These calculated values have been blurred a little, so none is exact.

Here the Schottky barrier Φn for Pm-3m CsPbBr3(100) covered by Fm-3m LaSe(100) (remark: this method failed a lab check: a barrier's change between two metals on one substrate) is given by approximate r2SCAN+rVV10 with HSE06 band edges as -1.28 eV.
For a system consisting of Cu(001) in contact with BaSO4(001) (baryte structure), the approximate r2SCAN+rVV10 with HSE06 band edges Schottky barrier Φn is 3.9 eV.
For 6H-SiC(000-1) covered by Pt2Sn3 (remark: this method failed its lab check), the Schottky barrier Φn expected from approximate r2SCAN with HSE06 band edges is 1.04 eV.
As for Pnma Ni2Si(100) on Ima2 Ca2Al2O5(110) (remark: this method failed a lab check: a barrier's change between two metals on one substrate), the Schottky barrier Φn with approximate r2SCAN+rVV10 with HSE06 band edges comes out at about 2.92 eV.
For Ge(001) covered by Er5Ga3 (remark: this method failed its lab check; 4f levels left out), approximate r2SCAN with HSE06 band edges gives the Schottky barrier Φn as 0.1 eV.
Density functional theory with approximate r2SCAN+rVV10 with HSE06 band edges puts the Schottky barrier Φn for P-3m1 Li2CeN2(0001) covered by Fm-3m Ca(111) (remark: this method failed a lab check: a barrier's change between two metals on one substrate) at about 1.22 eV.
Q: What is the approximate r2SCAN with HSE06 band edges Schottky barrier Φn for O-terminated diamond(001) covered by TaRh3 (remark: this method failed its lab check)? A: about 2.6 eV.
We report the approximate r2SCAN+rVV10 with HSE06 band edges Schottky barrier Φn for P-4m2 AlGaAs2(100) [zincblende (110)] covered by I4/mmm Pt2Si(112) (remark: this method failed a lab check: a barrier's change between two metals on one substrate) as about 1.17 eV.
We consider amorphous Sc0.7Si0.3O1.41N0.16 on GaN (remark: a learned potential made the glass; this method failed a lab check: barrier for electrons), for which the approximate r2SCAN with hybrid band edges electron barrier height is about 2.10 eV.
